(010) monoclinic ordered Rb$_{0.5}$Li$_{1.5}$Se surface in C2/m, from the bulk band edges; ML-r²SCAN+rVV10; VBM depth below vacuum 4.69 eV